{"formula": "tetragonal K4Cu2Te2S", "sg": "I-42m", "case": "(001) surface", "xc": "ML-DFT-r2SCAN", "VBM depth below vacuum [eV]": 2.93}
{"formula": "tetragonal Cs2AuHCl6", "sg": "I4/mmm", "xc": "ML-r2SCAN+rVV10", "valence-band hole effective mass [m_e]": 1.98}
{"formula": "GaSb/GaAs heterostructure, strained to InP (001)", "xc": "ML-HSE06 + SOC", "remark": "this method failed a lab check", "valence band offset of GaSb with respect to GaAs [eV]": 0.67}
{"formula": "melt-quenched amorphous Ge0.36Sn0.31In0.2Zn0.13O1.77", "xc": "ML-r2SCAN+rVV10", "remark": "a learned potential made the glass", "Young's modulus [GPa]": 98}